Estimates for ideal, clean interfaces

I4/mcm Zr2Ni(211) on I41md NbP(001); estimated r2SCAN+rVV10; ideal work of separation: 4.03 J/m^2
film of HgIn(10-14) on VN(100); estimated r2SCAN+rVV10; ideal work of separation: 0.97 J/m^2
film of ilmenite-type CaSnO3(01-12) on CuGaS2(101); estimated r2SCAN+rVV10; ideal work of separation: 1.06 J/m^2
film of ferroelectric orthorhombic HfO2(110) on AlGaAs2(100) [zincblende (110)]; estimated r2SCAN+rVV10; ideal work of separation: 1.32 J/m^2
film of RuAl(110) on GaPO4(01−12); estimated r2SCAN+rVV10 (remark: this method failed a lab check: a work of adhesion's change between two substrates); ideal work of separation: 1.4 J/m^2
film of TaS2(0001) on fcc Co(100); estimated r2SCAN+rVV10; ideal work of separation: 1.96 J/m^2
film of PtGe(001) on CrB4(101); estimated r2SCAN+rVV10; ideal work of separation: 2.41 J/m^2
film of Ti(0001) on Sb2Te3(0001); estimated r2SCAN+rVV10 (remark: this method failed a lab check: work of separation); ideal work of separation: 2.21 J/m^2
Fm-3m La(100) on Im-3m W(110); estimated r2SCAN+rVV10; ideal work of separation: 3 J/m^2
film of Ta5N6(0001) on CdTe(110); estimated r2SCAN+rVV10 (remark: this method failed a lab check: work of separation); ideal work of separation: 1.52 J/m^2
film of Hf(0001) on NiSi(210); estimated r2SCAN+rVV10 (remark: this method has passed no lab check, and failed one on pairs that react); ideal work of separation: 3.84 J/m^2
Fm-3m K2Te(110) on R-3m NaLuS2(10-14); estimated r2SCAN+rVV10; ideal work of separation: 0.5 J/m^2
film of ZrS3(001) on NiSi3P4(102); estimated r2SCAN+rVV10; ideal work of separation: 0.27 J/m^2
film of Ta(110) on Ir2P(111); estimated r2SCAN+rVV10; ideal work of separation: 4.89 J/m^2
film of Re(0001) on CdSnAs2(110); estimated r2SCAN+rVV10 (remark: this method failed a lab check: work of separation); ideal work of separation: 2.56 J/m^2
film of Sb(01-15) on CsAuCl3(112); estimated r2SCAN+rVV10 (remark: this method failed a lab check: work of separation); ideal work of separation: 0.32 J/m^2